HfN(001) (rock salt type)/CuZn(110) interface
functional: ML-r2SCAN+rVV10
remark: this method failed a lab check
interface separation energy: 2.51 J m⁻²